These calculated values have been blurred a little, so none is exact

{"compound": "HfZrO4", "space_group": "Pc", "system": "N_O substitution paired with a Ti atom occupying a Hf site, an ordered alloy", "method": "approximate HSE06", "Fermi-level-dependent binding energy at mid-gap [eV]": 0.02}
{"compound": "theta-Al2O3", "space_group": "C2/m", "system": "nearest-neighbor pair of a H_i interstitial and a nitrogen atom occupying an oxygen site", "method": "approximate HSE06", "binding energy evaluated at the valence band's top [eV]": -1.42}
{"compound": "wurtzite ZnO", "system": "complex of Ga occupying one Zn site and In occupying one Zn site at nearest-neighbour separation", "method": "approximate HSE06", "fixed-charge binding energy for Ga_Zn(+1) + In_Zn(+1) → Ga_Zn–In_Zn(+2) [eV]": -0.42}
{"compound": "m-HfO2", "system": "C_O-Lu_Hf complex", "method": "approximate HSE06", "binding energy of the pair in charge state +3 [eV]": 1.2}
{"compound": "α-quartz SiO2", "system": "extra Na atom between lattice sites and the Mg_Si substitutional defect side by side", "method": "approximate HSE06", "energy lowering upon pairing, Mg_Si(-1) + Na_i(+1) → Mg_Si–Na_i(0) [eV]": 1.3}
{"compound": "β-Si3N4", "system": "boron on the silicon site paired with substitutional magnesium on the silicon sublattice", "method": "approximate HSE06", "binding energy associated with B_Si(0) + Mg_Si(0) → B_Si–Mg_Si(0) [eV]": 0.67}
{"compound": "diamond cubic Si", "system": "complex of an Au_Si substitution and an In atom occupying a Si site", "method": "approximate HSE06", "binding energy (positive if they attract) (Au_Si(-1) + In_Si(-1) → Au_Si–In_Si(-2)) [eV]": 0.89}
{"compound": "monoclinic ZrO2", "system": "nearest-neighbor pair of a F atom at an interstitial site and substitutional La on the Zr sublattice", "method": "approximate HSE06", "remark": "the host may rearrange around La_Zr–F_i(0); the host may rearrange around F_i(0); F_i can rearrange into a lower defect", "binding energy (positive if they attract) (La_Zr(0) + F_i(0) → La_Zr–F_i(0)) [eV]": 2.32}
{"compound": "4H-SiC", "system": "O on C's site next to a vacancy of C", "method": "approximate HSE06", "association energy for O_C(0) + v_C(0) → O_C–v_C(0) [eV]": 2.8}
{"compound": "diamond", "system": "S occupying one C site as a nearest neighbour of substitutional P on the C site", "method": "approximate HSE06", "remark": "P_C–S_C(+3) may not be converged", "energy lowering upon pairing, P_C(+1) + S_C(+2) → P_C–S_C(+3) [eV]": -3.18}
{"compound": "wurtzite GaN", "system": "H interstitial beside an As_N substitution", "method": "approximate HSE06", "binding energy with the Fermi level at the conduction band's bottom [eV]": 0.22}
{"compound": "zinc-blende CdTe", "system": "complex of substitutional chlorine on the tellurium sublattice and an In_Cd substitution", "method": "approximate HSE06", "binding energy for E_F pinned at the conduction band's bottom [eV]": 0.37}
{"compound": "α-quartz GeO2", "space_group": "P3121", "system": "vacancy on the Ge sublattice paired with the P-on-Ge substitution at nearest-neighbour distance", "method": "approximate HSE06", "remark": "P_Ge–v_Ge can rearrange into a lower defect; v_Ge can rearrange into a lower defect", "binding energy of the -1 complex [eV]": 2.29}
{"compound": "β-Ga2O3", "system": "C substituting for O paired with a S atom occupying an O site", "method": "approximate HSE06", "fixed-charge binding energy for C_O(0) + S_O(0) → C_O–S_O(0) [eV]": 1.4}
{"compound": "bixbyite In2O3", "space_group": "Ia-3", "system": "Hf on In's site next to Sn on In's site", "method": "approximate HSE06", "equilibrium binding energy at the host's own trapped hole's level [eV]": -0.38}
{"compound": "HfSiO4", "space_group": "I41/amd", "system": "nearest-neighbour configuration of La occupying one Hf site and the H interstitial", "method": "approximate HSE06", "binding energy (positive if they attract) (La_Hf(0) + H_i(+1) → La_Hf–H_i(+1)) [eV]": 0.14}